Approximate values from a learned model for possibly hypothetical materials (not calculations).

With ML-r2SCAN with HSE06 band edges, we obtain for H on Se's site in CdAl4As4Se in R3m (remark: further charges may be stable) a (-/0) thermodynamic transition level above the valence band edge of 0.93 eV.
With ML-HSE06, we obtain for a vacancy on the Mg sublattice (V(Mg)) in Mg2Cu2Ca3As4 in C2/c, #15 (remark: further charges may be stable) a (-/0) thermodynamic transition level above the valence band edge of 0.00 eV.
Calculations on Ga on the Ta site (Ga(Ta)) in TaYO4 in C2/c, #15 with ML-HSE06 (remark: further charges may be stable) yield a (-/0) thermodynamic transition level above the valence band edge of 1.11 eV.
With ML-r2SCAN with HSE06 band edges, we obtain for a native O interstitial (O(i)) in WSrO4 in I41/a, #88 (remark: further charges may be stable) a (-/0) thermodynamic transition level above the valence band edge of 3.19 eV.
Calculations on Mn on the Ge site (Mn(Ge)) in BeAg2GeSe4 in I-4, #82 with ML-HSE06 (remark: further charges may be stable) yield a (-/0) thermodynamic transition level above the valence band edge of 0.49 eV.
Calculations on C on the P site (C(P)) in ordered BeSnAs1.5P0.5 in C2, #5 with ML-r2SCAN with HSE06 band edges (remark: further charges may be stable) yield a (-/0) thermodynamic transition level above the valence band edge of 0.02 eV.
With ML-r2SCAN with HSE06 band edges, we obtain for interstitial Ge in Ge2Se5 in P41212 (remark: further charges may be stable) a (-/0) thermodynamic transition level above the valence band edge of 1.72 eV.
Calculations on N on O's site in Pb2O3 in P21/c with ML-r2SCAN with HSE06 band edges (remark: further charges may be stable) yield a (-/0) thermodynamic transition level above the valence band edge of 0.97 eV.
Calculations on Zr on the Mo site (Zr(Mo)) in BaMo4O16P2 in I-42m, #121 with ML-r2SCAN with HSE06 band edges (remark: further charges may be stable) yield a (-/0) thermodynamic transition level above the valence band edge of 2.39 eV.
With ML-HSE06, we obtain for F on the O site (F(O)) in rock-salt MgO (remark: further charges may be stable) a (-/0) thermodynamic transition level above the valence band edge of 6.60 eV.
Calculations on C on the As site (C(As)) in InMg2AsTe2 in Cmc21, #36 with ML-DD-RSH-CAM (remark: further charges may be stable) yield a (-/0) thermodynamic transition level above the valence band edge of 0.42 eV.
With ML-r2SCAN+rVV10 with HSE06 band edges, we obtain for S on F's site in BaSb2F12 in P-1 (remark: further charges may be stable) a (-/0) thermodynamic transition level above the valence band edge of 5.87 eV.
With ML-r2SCAN with HSE06 band edges, we obtain for Mn replacing Y in Al<sub>4</sub>Y<sub>2</sub>Sr<sub>6</sub>O<sub>15</sub> in C2 (remark: further charges may be stable) a (-/0) thermodynamic transition level above the valence band edge of 2.82 eV.
Calculations on Mg on Al's site in K3Al2As3 in P21/m with ML-r2SCAN+rVV10 with HSE06 band edges (remark: further charges may be stable) yield a (-/0) thermodynamic transition level above the valence band edge of 0.32 eV.
With ML-r2SCAN+rVV10 with HSE06 band edges, we obtain for Fe on the Mo site (Fe(Mo)) in MoTe2 in P63/mmc, #194 (remark: further charges may be stable) a (-/0) thermodynamic transition level above the valence band edge of 0.75 eV.
Calculations on Sb on O's site in BaZn2O3 in Immm with ML-HSE06 (remark: further charges may be stable) yield a (-/0) thermodynamic transition level above the valence band edge of 1.92 eV.
Calculations on Co on the Ge site (Co(Ge)) in MgAg2GeSe4 in C2, #5 with ML-HSE06 (remark: further charges may be stable) yield a (-/0) thermodynamic transition level above the valence band edge of 0.24 eV.
With ML-r2SCAN with HSE06 band edges, we obtain for a H interstitial defect (H(i)) in MnP4 in P-1, #2 (remark: further charges may be stable) a (-/0) thermodynamic transition level above the valence band edge of 1.35 eV.
With ML-HSE06, we obtain for Mg on Ga's site in GaAl3Sb4 in P-43m (remark: further charges may be stable) a (-/0) thermodynamic transition level above the valence band edge of 0.04 eV.
With ML-r2SCAN+rVV10 with HSE06 band edges, we obtain for Ir on the Mo site (Ir(Mo)) in MoSeS in R3m, #160 (remark: further charges may be stable) a (-/0) thermodynamic transition level above the valence band edge of 0.55 eV.
Calculations on O on the Cl site (O(Cl)) in NdLa2I2ClO3 in C2, #5 with ML-HSE06 (remark: further charges may be stable; 4f levels left out) yield a (-/0) thermodynamic transition level above the valence band edge of 1.13 eV.
Calculations on a vacancy on the Se sublattice (V(Se)) in Ga4CaAs4Se in R3m, #160 with ML-DD-RSH-CAM (remark: further charges may be stable) yield a (-/0) thermodynamic transition level above the valence band edge of 1.35 eV.
Calculations on F on Te's site in SrSnTeO6 in P312 with ML-r2SCAN with HSE06 band edges (remark: further charges may be stable) yield a (-/0) thermodynamic transition level above the valence band edge of 2.50 eV.
With ML-HSE06, we obtain for a native Au interstitial (Au(i)) in YAu3O6 in P-1, #2 (remark: further charges may be stable) a (-/0) thermodynamic transition level above the valence band edge of 2.06 eV.